Predictions of a model fitted to DFT (not first-principles results)

Na on Mg's site in MgZnTe2 (space group P-4m2) was studied in an ML model of the study of a defect (r2SCAN+rVV10, against HSE06's band edges, with one trapped carrier's self-interaction removed) (remark: further charges may be stable), where its defect's formation energy in mid-gap, under the growth that favours it equals 0.41 eV.

Within ML-r2SCAN with HSE06 band edges, U_Ba in BaPt₂S₃ (space group No. 92) (in the growth that favours it most) (remark: further charges may be stable) is found to have a formation energy with Fermi level in mid gap of 1.89 eV.

Agᵢ in K₂Au₂TiTe₄ (space group No. 21) was studied in an ML model of the study of a defect (r2SCAN+rVV10, against HSE06's band edges) (remark: further charges may be stable), where its defect's formation energy in mid-gap, under the growth that favours it equals 1.01 eV.

Within ML-r2SCAN+rVV10 with HSE06 band edges, interstitial H in Al4SnSe7 (space group Pc) (in the growth that favours it most) (remark: further charges may be stable) is found to have a formation energy with Fermi level in mid gap of 1.45 eV.